Estimates, from a fitted model

# ML-estimated highest phonon frequency [cm^-1]; ML-estimated formation enthalpy [eV per atom]; ML-estimated coefficient of thermal expansion [10⁻⁶/K]
trigonal Li$_2$PtC$_2$ (#164) = 1830, -0.18, 18
Nb$_{0.985}$S$_{1.95}$Se$_{0.05}$ = 404, -1.18, 11
Be$_{0.25}$Al$_{0.75}$ = 404, -0.03, 17
orthorhombic SrSi$_2$(FeO$_4$)$_2$ (#62) = 1061, -2.66, 7.2
hexagonal CBr$_3$ (#176) = 940, -0.01, 38
trigonal C$_3$MgNb$_2$O$_9$ (#164) = 1507, -2.11, 10
LiGaF$_4$ = 646, -3.07, 16
Y$_3$Si$_4$ = 394, -0.79, 11
Cs$_{0.95}$K$_{0.05}$SeCN = 2077, -0.39, 34
AgAuC = 919, 0.53, 13
PtSe$_7$Cl$_2$ = 317, -0.23, 23
Ge$_3$NSr = 511, -0.37, 15
ScTa$_3$ = 237, 0.01, 6.3
orthorhombic CsVBr$_4$O (#62) = 810, -1.53, 34
TaSe$_4$I = 292, -0.51, 20
ErSrPb$_3$ = 142, -0.56, 18